Read every value below as a machine-learned estimate of what the stated method would give, not as a calculation or measurement. Some random noise has been added.

For N substituting for O adjacent to the Fe_i defect in GeO2 (P3121) (remark: all defects neutral), we find the surrogate HSE06 pair binding energy to be 4.4 eV.
With exchange and correlation described by surrogate HSE06, the pair binding energy (energy of the isolated neutral defects minus that of the neutral pair) for a single Ru interstitial and the As-on-Hf substitution side by side in HfSiO4 (I41/amd) is 3.2 eV.
In this work, the binding energy (separated minus paired, all defects neutral) for an interstitial Ni atom paired with one Fe atom in an interstitial position at nearest-neighbour distance in hafnon, HfSiO4 at the surrogate HSE06 level is 1.1 eV.
The surrogate HSE06 prediction for the binding energy (neutral pair relative to its separate neutral parts, positive if bound) of the nearest-neighbour pair of the V_O defect and the Sc_i defect in rock-salt MgO is 3.9 eV.
